Estimated by a model fitted to DFT

Y(0001)/Ta-ended Ta2N(0001) | estimated r²SCAN+rVV10 (remark: this method has passed no lab check, and failed one on pairs that react) | work of separation 3.6 J/m²
film of orthorhombic PtGe2(110) on cubic RuAl(110) | estimated r²SCAN+rVV10 | work of separation 3.08 J/m²
Cu(001)/O-ended PdCoO2(0001) | estimated r²SCAN+rVV10 (remark: this method has passed no lab check, and failed one on pairs that react) | work of separation 3.43 J/m²
film of TaN(10-10) [P-6m2] on tetragonal FeF2(001) | estimated r²SCAN+rVV10 (remark: this method failed a lab check: work of separation) | work of separation 1.19 J/m²